Estimates, from a fitted model

# ML-estimated Young's modulus [GPa]; ML-estimated volume per atom [Å³]; ML-estimated bulk modulus [GPa]
Ti3InCN (space group No. 194): 273 12.93 185
Zr0.06Mo0.94N0.97 (space group No. 225): 439 10.29 336
Mn2Ge4Ru: 176 14.98 130
Si2Ru (space group P6222): 284 13.61 202
Pd0.7As0.3: 68 15.22 149
Rb3Pr2B3O9: 63 15.30 62
SrCu2Al9: 113 18.01 78
Cs0.9K0.1As: 18.1 38.5 15.3